Values estimated by a neural network for materials that may not exist (not simulated directly).

| formula | symmetry | functional | maximum local spin magnetic moment μ_spin within a sphere [Bohr magnetons] |
|---|---|---|---|
| CrAg₃Zn₂ | Cmmm, no. 65 | ML-r2SCAN | 3.75 |